1. Rh2RuO6 [P42/mnm]: ML-r²SCAN Poisson ratio (ν) 0.326
2. cubic gallium bismuthide (GaBi) [#216]: ML-r²SCAN+rVV10 Poisson ratio (ν) 0.272
3. tetragonal BaLa4Se5 [#139]: ML-r²SCAN+rVV10 Poisson ratio (ν) 0.292
4. tetragonal Ti21Al14Ga3Ni2W21 [#115]: ML-r²SCAN Poisson ratio (ν) 0.305
5. C12H12F2N2Zn [P-1]: ML-r²SCAN+rVV10 Poisson ratio (ν) 0.322
6. ScV3Ge3B6 [Pmma]: ML-r²SCAN Poisson ratio (ν) 0.194
7. trigonal Mn2Cu9Sn6As13 [#162]: ML-r²SCAN Poisson ratio (ν) 0.320
8. hexagonal CaHf2Mg4Sn2SO15 [#187]: ML-r²SCAN Poisson ratio (ν) 0.302
9. orthorhombic Ge3BaO [#63]: ML-r²SCAN Poisson ratio (ν) 0.258
10. trigonal NaLi2Mg3P3H18 [#150]: ML-r²SCAN Poisson ratio (ν) 0.239
11. Ni2AuGa [P4/mmm]: ML-r²SCAN Poisson ratio (ν) 0.326
12. monoclinic Hf3Ti2TaN6 [#12]: ML-r²SCAN Poisson ratio (ν) 0.252
13. monoclinic Si5Ge5As2Se10 [#12]: ML-r²SCAN Poisson ratio (ν) 0.223
14. Sr4ZrBe2NbGe6 [Immm]: ML-r²SCAN Poisson ratio (ν) 0.214
15. hexagonal Ta2InB [#194]: ML-r²SCAN Poisson ratio (ν) 0.236
16. Ca2Fe2Ge2N [C2/m]: ML-r²SCAN Poisson ratio (ν) 0.229